Nominal ML-estimated thermal expansion coefficient of CrAl13: 18.0 10⁻⁶/K